Rough figures, taken from calculations and perturbed at random.

As for CaCrO$_4$(110) [I4$_1$/amd] on top of SrSe(100) [Fm-3m], the conduction band offset of CaCrO$_4$ with respect to SrSe with approximate r2SCAN+rVV10 with HSE06 band edges comes out at about -2.57 eV.
Approximate r2SCAN+rVV10 with HSE06 band edges predicts the conduction band offset of SnF$_4$ with respect to PtF$_4$ for SnF$_4$(001) [I4/mmm] on top of PtF$_4$(100) [Fdd2] to be about 1.19 eV.
System: CdSiAs$_2$(110) [I-42d] on top of InSb(110) [F-43m]; functional: approximate r2SCAN+rVV10 with HSE06 band edges; conduction band offset of CdSiAs$_2$ with respect to InSb: about 1.05 eV.
Approximate r2SCAN+rVV10 with HSE06 band edges | SrMg$_2$N$_2$(0001) [P-3m1] on top of CuAlS$_2$(101) [I-42d] | conduction band offset of SrMg$_2$N$_2$ with respect to CuAlS$_2$ | about -0.34 eV
Estimated conduction band offset of InGaSb$_2$ with respect to HfSiO$_4$ for P-4m2 InGaSb2(100) [zincblende (110)] on I41/amd HfSiO4(101) (approximate r2SCAN+rVV10 with HSE06 band edges): -3.79 eV.
